Rough figures, taken from calculations and perturbed at random

Q: What does approximate hybrid DFT (HSE06) give for vanadium substituting for Si complexed with the Si vacancy in 4H-carborundum (remark: vanadium_Si–v_Si(+1) can rearrange into a lower defect; vanadium_Si–v_Si(0) can rearrange into a lower defect; vanadium_Si–v_Si can rearrange into a lower defect)?
A: The transition level ε(+/0) measured from the VBM is -0.15 eV.